# Values estimated by a neural network for known or invented materials (not simulated directly)

We ran ML-r2SCAN+rVV10 on SiO(SeO3) [#62] and found that its predicted band gap is 4.86 eV.
We ran ML-r2SCAN meta-GGA on AgGaSeS [#24] and found that its electronic permittivity is 6.94.
We ran ML-HSE06 hybrid DFT on H(i) in calcium ethanedioate [#53] (remark: further charges may be stable) and found that its transition level above valence band (0/-1) is 4.10 eV.
When GdTaAl9B19 [Pmm2] is calculated with ML-r2SCAN meta-GGA, the formation energy is -0.22 eV/atom.
We ran ML-r2SCAN meta-GGA on Y6SbO12 [#148] and found that its formation energy is -3.40 eV/atom.
When Fm-3m Li2Te(110) on Pnma GeSe(100) is calculated with ML-r2SCAN+rVV10 with HSE06 band edges, the valence offset (film less substrate) is -0.54 eV.
When SrTh2B2O8 [#166] is calculated with ML-r2SCAN+rVV10, the electron effective mass is 2.9 m_e.
When a-Lu0.44Zr0.32Hf0.24O1.78 is calculated with ML-r2SCAN with HSE06's shift (remark: a learned potential made the glass; this method failed a lab check), the predicted Tauc gap is 5.30 eV.
We ran ML-HSE06 hybrid DFT on KSrYWS6 [P42/mmc] and found that its predicted band gap is 1.18 eV.
When a dilute Ca impurity in wolfram is calculated with ML-r2SCAN meta-GGA, the heat of solution from its element is 3.91 eV.
When the Sr3Y/a-Al2O3 interface is calculated with ML-r2SCAN meta-GGA (remark: a learned potential made the glass; this method failed a lab check), the effective work function is 3.27 eV.
We ran ML-r2SCAN+rVV10 on a-Zn0.38B0.29Zr0.23Al0.1O1.425 (remark: a learned potential made the glass) and found that its Young's modulus is 97 GPa.
We ran ML-r2SCAN, without spin-orbit coupling, over all directions on LiAlO2 [Cm] and found that its electron effective mass is 0.51 m_e.
We ran ML-HSE06 + spin-orbit coupling on the Si1−xGex (x = 0.96875)/Si1−xGex (x = 0.1875) heterojunction (substrate: Si0.03125Ge0.96875(110)) (remark: this method failed a lab check) and found that its hole barrier from the first layer into the second is 0.46 eV.
When ThNb7Co7O23 [#199] is calculated with ML-HSE06 hybrid DFT, the predicted band gap is 0.45 eV.
When a-Ho0.8Ta0.2O1.7/4H-SiC is calculated with ML-r2SCAN with hybrid band edges (remark: a learned potential made the glass; this method failed a lab check; 4f levels left out), the electron barrier is 0.20 eV.
We ran ML-r2SCAN with HSE06 band edges on W(Ta) in Li8TaNb7O24 [#146] (remark: further charges may be stable) and found that its transition level above valence band (+1/0) is 4.19 eV.
We ran ML-r2SCAN meta-GGA on a (001)-oriented surface of Ca2Cu2Ge [#71] and found that its work function is 2.05 eV.
When Mg4ZnSn5 [P4/mmm] is calculated with ML-r2SCAN meta-GGA, the predicted band gap is 0.00 eV.
We ran ML-r2SCAN meta-GGA on amorphous Cu91Si9 oxide (remark: a learned potential made the glass) and found that its static dielectric constant is 12.4.
We ran ML-r2SCAN+rVV10 on a (100)-oriented surface of CaSc2Se4 [#62] and found that its ionization potential is 5.19 eV.
We ran ML-r2SCAN+rVV10 on C15H11N3O4S [#4] and found that its hole mass is 8.7 m_e.
We ran ML-r2SCAN and r2SCAN+rVV10 on ZrOsPtSe2S3 [#36] and found that its static dielectric constant is 14.4.
When amorphous As63Se37 is calculated with ML-r2SCAN+D3 (remark: a learned potential made the glass), the predicted gap without tail states is 1.49 eV.